Properties predicted by machine learning for materials that may not exist (not calculations)

At the ML-r²SCAN+rVV10 with HSE06 band edges level, Cd-site In in CdGeAs2 (I-42d, no. 122) (remark: further charges may be stable) shows a transition level ε(+1/0) measured from the VBM of 0.51 eV. According to ML-r2SCAN, Mo4Cu3Ga3ZnAl (P3212, no. 153) has an estimated band-gap energy of 0.00 eV. At the ML-r²SCAN with HSE06 band edges level, a vacancy on the S sublattice in wurtzite-kesterite ZnAg2SiS4 (remark: further charges may be stable) shows a transition level ε(0/-1) measured from the VBM of 2.45 eV. According to ML-r²SCAN with hybrid band edges, the amorphous Ti2Er2O7/GaAs heterojunction (remark: a learned potential made the glass; this method failed a lab check; 4f levels left out) has a conduction-band edge of Ti2Er2O7 above that of GaAs of 1.29 eV.